{"formula": "monoclinic gold(III) phosphate", "sg": "C2/c, monoclinic", "case": "Fe_O center", "xc": "ML-r2SCAN with HSE06 band edges", "remark": "further charges may be stable", "(+/0) level relative to the valence band maximum [eV]": 1.57}
{"formula": "GaRhS3", "sg": "R-3", "xc": "ML-r2SCAN+rVV10", "E_f [eV per atom]": -0.62}
{"formula": "tetragonal Hg2GeSnAs4(102) slab", "sg": "I-4, tetragonal", "xc": "ML-DFT-PBEsol", "surface energy [J/m^2]": 0.51}
{"formula": "trigonal HfS2(0001) covered by orthorhombic CsCuO(100)", "xc": "ML-r2SCAN+rVV10", "remark": "this method failed a lab check", "ideal work of separation [J/m^2]": 0.44}
{"formula": "tetragonal FeNi(101) on a hexagonal AlN(11-20) substrate", "xc": "ML-r2SCAN+rVV10 with HSE06 band edges", "remark": "this method failed a lab check", "n-type SBH [eV]": 2.87}
{"formula": "orthorhombic SrC2O2N4·3H2O(101) slab", "sg": "Pnma, orthorhombic", "xc": "ML-r2SCAN+rVV10", "surface energy [J/m^2]": 0.34}
{"formula": "Zr3Be12AlN13", "sg": "F-43m", "xc": "ML-DFT-r2SCAN", "α_V/3 at 300 K [ppm/°C]": 6.4}
{"formula": "monoclinic KPrGeTe4", "sg": "P2_1, monoclinic", "case": "V_Te[0] center, Te-rich limit", "xc": "ML-DFT-r2SCAN", "E_f [eV]": 1.12}
{"formula": "orthorhombic niobium zinc tin fluoride NbZn3SnF14", "sg": "Pbam, orthorhombic", "xc": "ML-DFT-HSE06", "high-frequency dielectric constant": 2.28}
{"formula": "orthorhombic rubidium cadmium scandium sulfide RbCdScS3(010) slab", "sg": "Cmcm, orthorhombic", "xc": "ML-r2SCAN+rVV10", "ionisation energy [eV]": 3.19}
{"formula": "trigonal cesium hexafluorozirconate", "sg": "P-3m1, trigonal", "xc": "ML-DFT-r2SCAN", "m_h [m_e]": 21.4}
{"formula": "amorphous Si43C36B14N7 (mass density 2.071 g cm⁻³)", "xc": "ML-r2SCAN+rVV10", "remark": "a learned potential made the glass", "modulus of elasticity in tension [GPa]": 138}
{"formula": "tetragonal titanium tin oxide TiSnO4", "sg": "I4_1/amd, tetragonal", "xc": "ML-DFT-r2SCAN", "B_0 [GPa]": 213}
{"formula": "KBr(110) (rock salt type) covered by Cu(111)", "xc": "ML-r2SCAN+rVV10 with HSE06 band edges", "n-type SBH [eV]": 2.30}
{"formula": "rhombohedral calcium thorium oxide Ca2Th7O16", "sg": "R-3, rhombohedral", "case": "calcium vacancy hopping, ion charge: 2, path: the easiest", "xc": "ML-r2SCAN on a learned potential's paths", "E_m [eV]": 1.66}
{"formula": "Cs6OTe2", "sg": "Fm-3m", "xc": "ML-r2SCAN+rVV10", "predicted electronic band gap [eV]": 2.08}
{"formula": "orthorhombic antimony(V) selenide", "sg": "Fdd2, orthorhombic", "xc": "ML-DFT-HSE06", "predicted electronic band gap [eV]": 1.95}
{"formula": "I-42m Cu2ZnSiTe4(001) on I4/mcm KN3(001)", "xc": "ML-r2SCAN+rVV10 with HSE06 band edges", "hole barrier from Cu2ZnSiTe4 into KN3 [eV]": 2.54}
{"formula": "hexagonal titanium tantalum tungsten nitride Ti2Ta3W2N8(0001) slab", "sg": "P-6m2, hexagonal", "xc": "ML-DFT-r2SCAN", "workfunction [eV]": 6.76}
{"formula": "K2OsBr6", "sg": "I4/mmm", "xc": "ML-DFT-HSE06", "predicted electronic band gap [eV]": 1.34}
{"formula": "amorphous Hf69Co17Ta14 oxynitride with 28% N", "xc": "ML-DFT-r2SCAN", "remark": "a learned potential made the glass", "total dielectric constant (electronic + ionic)": 22.2}
{"formula": "triclinic Sr3TiGa2Sn4Pd10", "sg": "P1, triclinic", "xc": "ML-DFT-r2SCAN", "E_f [eV per atom]": -0.69}
{"formula": "KSr3NbO6", "sg": "R-3c", "xc": "ML-DFT-r2SCAN", "static dielectric constant κ": 17.0}
{"formula": "Ba3Bi2Se6", "sg": "C2/m", "xc": "ML-DFT-HSE06", "high-frequency dielectric constant": 7.81}